Estimated by a model fitted to DFT

When the S-Co pair (S$_{C}$–Co$_{i}$) in 4H-SiC (P6$_3$mc) is calculated with ML-HSE06 hybrid DFT (remark: shallow levels aren't counted), the (+/0) charge transition level above the VBM is 2.84 eV. When the Be-Hf pair (Be$_{Y}$–Hf$_{Y}$) in cubic Y$_2$O$_3$ is calculated with ML-estimated HSE06 hybrid DFT (remark: shallow levels aren't counted), the (2+/+) charge transition level above the VBM is 0.83 eV. When the K-Lu pair (K$_{Hf}$–Lu$_{Hf}$) in monoclinic HfO$_2$ is calculated with estimated HSE06 hybrid DFT, the binding energy E$_b$ for K$_{Hf}$ (q = -1) + Lu$_{Hf}$ (q = -1) -> (K$_{Hf}$–Lu$_{Hf}$) (q = -2) (energy cost of separating the pair) is 0.2 eV. We ran ML-estimated r2SCAN meta-GGA on Te$_{i}$ diffusion in zinc-blende ZnS (neutral) and found that its migration barrier is 0.7 eV. We ran surrogate HSE06 hybrid DFT on B on Zn's site next to Ga on Zn's site in ZnTe (F-43m) (remark: shallow levels aren't counted) and found that its (2+/0) charge transition level above the VBM is 1.71 eV. We ran ML-predicted HSE06 hybrid DFT on B on Mo's site next to interstitial K in 2H-MoS2 (P63/mmc) and found that its binding energy E$_b$ for B$_{Mo}$ (q = -2) + K$_{i}$ (q = +1) -> (B$_{Mo}$–K$_{i}$) (q = -1) (energy cost of separating the pair) is 1.23 eV. We ran ML-HSE06 hybrid DFT on the Nb-Zr pair (Nb$_{Ga}$–Zr$_{Ga}$) in GaN and found that its binding energy E$_b$ for Nb$_{Ga}$ (q = +1) + Zr$_{Ga}$ (q = +1) -> (Nb$_{Ga}$–Zr$_{Ga}$) (q = +2) (energy cost of separating the pair) is -0.22 eV. When the Re-S pair (Re$_{Al}$–S$_{O}$) in θ-Al$_2$O$_3$ (C2/m) is calculated with ML-estimated HSE06 hybrid DFT, the binding energy E$_b$ for neutral defects (energy cost of separating the pair) is 0.52 eV.